Estimated by a model fitted to DFT

{"formula": "P6/mmm NbAu2(10-10) on a P6/mmm HfB2(0001) substrate", "xc": "surrogate r²SCAN+rVV10", "work of separation [J m⁻²]": 5.96}
{"formula": "Fd-3m Ge(110) on a R-3m CuAlO2(01-12) substrate", "xc": "surrogate r²SCAN+rVV10", "work of separation [J m⁻²]": 0.71}
{"formula": "P4/nmm LaOF(001) on a Fd-3m ZnGa2O4(100) substrate", "xc": "surrogate r²SCAN+rVV10", "work of separation [J m⁻²]": 2.35}
{"formula": "P42/mnm IrO2(100) on Pnma Cr3C(010)", "xc": "surrogate r²SCAN+rVV10", "work of separation [J m⁻²]": 6.1}
{"formula": "Pm-3m TbMg(100) on a Fm-3m DyH2(111) substrate", "xc": "surrogate r²SCAN+rVV10", "work of separation [J m⁻²]": 1.5}
{"formula": "interface between Mg(0001) and ZnF2(100)", "xc": "surrogate r²SCAN+rVV10", "remark": "this method has passed no lab check, and failed one on pairs that react", "work of separation [J m⁻²]": 1.3}
{"formula": "interface between Ce(001) and Ta3N5(011)", "xc": "surrogate r²SCAN+rVV10", "remark": "this method failed its lab check", "work of separation [J m⁻²]": 2.95}
{"formula": "Pt(001) on WB(112) (α-MoB structure)", "xc": "surrogate r²SCAN+rVV10", "remark": "this method has passed no lab check, and failed one on pairs that react", "work of separation [J m⁻²]": 4.62}
{"formula": "Fm-3m LaBi(100) on a R-3m NaScO2(10-14) substrate", "xc": "surrogate r²SCAN+rVV10", "remark": "this method failed a lab check: work of separation", "work of separation [J m⁻²]": 0.67}
{"formula": "C2/m NbAs2(20-1) on a P63/mmc Pm(0001) substrate", "xc": "surrogate r²SCAN+rVV10", "work of separation [J m⁻²]": 2.91}
{"formula": "Pm-3m HfRu(100) on a P63/mmc Pt2B(0001) substrate", "xc": "surrogate r²SCAN+rVV10", "work of separation [J m⁻²]": 5.13}
{"formula": "Fm-3m InTe(100) on a P-31m Ta2N(0001) substrate", "xc": "surrogate r²SCAN+rVV10", "work of separation [J m⁻²]": 2.67}
{"formula": "Fm-3m Rh2P(111) on a Pnnm CrB4(100) substrate", "xc": "surrogate r²SCAN+rVV10", "work of separation [J m⁻²]": 3.88}
{"formula": "interface between K(110) and PtCoO2(01−12)", "xc": "surrogate r²SCAN+rVV10", "remark": "this method has passed no lab check, and failed one on pairs that react", "work of separation [J m⁻²]": 1.22}
{"formula": "I-42m Cu2WS4(001) on a P-3m1 SrMg2As2(0001) substrate", "xc": "surrogate r²SCAN+rVV10", "work of separation [J m⁻²]": 0.45}
{"formula": "I4/m Nb5Se4(110) on P4/mmm MnGa(001)", "xc": "surrogate r²SCAN+rVV10", "work of separation [J m⁻²]": 2.01}
{"formula": "interface between Re(0001) and TaN-terminated Ta2N(10−11)", "xc": "surrogate r²SCAN+rVV10", "remark": "this method has passed no lab check, and failed one on pairs that react", "work of separation [J m⁻²]": 3.67}
{"formula": "P4/mmm FePt(101) on a Fm-3m Al(111) substrate", "xc": "surrogate r²SCAN+rVV10", "work of separation [J m⁻²]": 3.68}
{"formula": "Pa-3 CuS2(110) on a Pm-3m ThRh3(110) substrate", "xc": "surrogate r²SCAN+rVV10", "work of separation [J m⁻²]": 3.26}
{"formula": "Fm-3m NbC(100) on a P-3m1 HfS2(0001) substrate", "xc": "surrogate r²SCAN+rVV10", "remark": "this method failed a lab check: work of separation", "work of separation [J m⁻²]": 0.87}
{"formula": "P63/mmc Ta4AlC3(0001) on a Pbam Ru5Si3(110) substrate", "xc": "surrogate r²SCAN+rVV10", "work of separation [J m⁻²]": 5.27}
{"formula": "P-3m1 MgBr2(0001) on a Pnma Ca3SiO(110) substrate", "xc": "surrogate r²SCAN+rVV10", "work of separation [J m⁻²]": 0.28}
{"formula": "P63/mcm Hf5Ge3(0001) on an I4/m Ti4O5(101) substrate", "xc": "surrogate r²SCAN+rVV10", "work of separation [J m⁻²]": 3.38}
{"formula": "P63/mmc AuSn(10-11) on a P42/nmc HfO2(101) substrate", "xc": "surrogate r²SCAN+rVV10", "remark": "this method failed a lab check: work of separation", "work of separation [J m⁻²]": 0.71}